Approximate values from a learned model for materials that may not exist:

| formula | symmetry | functional | second-order elastic constant C11 [GPa] |
|---|---|---|---|
| BiSn4Te2Se | P2/m, No. 10 | ML-r²SCAN+rVV10 | 76 |
| La2O | Pnma, No. 62 | ML-r²SCAN | 65 |
| Ni2GaGe | P4/mmm | ML-r²SCAN | 212 |
| Ba3TiS5 | I4/mcm | ML-r²SCAN+rVV10 | 76 |
| ScCu4Cd | F-43m, No. 216 | ML-r²SCAN | 185 |
| RbErSiSe4 | I212121, No. 24 | ML-r²SCAN+rVV10 | 60 |
| NaHC4O4F2 | Pbcm, No. 57 | ML-r²SCAN+rVV10 | 29 |
| MgAl2Pd | P4/m, No. 83 | ML-r²SCAN | 128 |